# Output of a DFT surrogate for real and hypothetical materials (not simulated directly)

Q: What does ML-r2SCAN meta-GGA give for Sr₂InO₃Br in No. 129?
A: The valence-band Fröhlich constant is 4.7.